* AcOBr (#129): ML-r2SCAN shifted to the HSE06 gap refractive index n (λ → ∞) 1.99
* barium strontium magnesium oxide (Ba3SrMg4O8) (#152): ML-r2SCAN shifted to the HSE06 gap refractive index n (λ → ∞) 1.80
* RbTa3O6(CO3)2 (#57): ML-r2SCAN shifted to the HSE06 gap refractive index n (λ → ∞) 1.85
* Sr8Li16H7BrN8 (#115): ML-r2SCAN shifted to the HSE06 gap refractive index n (λ → ∞) 2.14
* In3Co9B4O21 (#148): ML-r2SCAN+U shifted to the HSE06 gap refractive index n (λ → ∞) 2.03
* C30H22F10Sc2O4 (#2): ML-r2SCAN+rVV10 shifted to the HSE06 gap refractive index n (λ → ∞) 1.75
* RhPBr2 (#2): ML-r2SCAN+rVV10 shifted to the HSE06 gap refractive index n (λ → ∞) 2.75
* EuAcBa2O8 (C2/m): ML-r2SCAN+U shifted to the HSE06 gap refractive index n (λ → ∞) 1.89
* Pr3CoAl2O9 (P-3m1): ML-r2SCAN+U shifted to the HSE06 gap refractive index n (λ → ∞) 2.09
* Se3H9Cl2CuNO2 (#14): ML-r2SCAN+rVV10 shifted to the HSE06 gap refractive index n (λ → ∞) 1.86
* lithium copper manganese oxide (Li2CuMn3O8) (#166): ML-r2SCAN+U shifted to the HSE06 gap refractive index n (λ → ∞) 2.30
* calcium indium aluminum telluride (Ca2InAlTe5) (#36): ML-r2SCAN+rVV10 shifted to the HSE06 gap refractive index n (λ → ∞) 2.95
* barium nickel fluoride (BaNi2F6) (#162): ML-r2SCAN+U shifted to the HSE06 gap refractive index n (λ → ∞) 1.478
* potassium lithium thallium iodide (K2LiTlI4) (#10): ML-r2SCAN+rVV10 shifted to the HSE06 gap refractive index n (λ → ∞) 1.94
* Fr2TlSbCl6 (#225): ML-r2SCAN shifted to the HSE06 gap + SOC refractive index n (λ → ∞) 2.14
* C5H13N3O4Se (#2): ML-r2SCAN+rVV10 shifted to the HSE06 gap refractive index n (λ → ∞) 1.72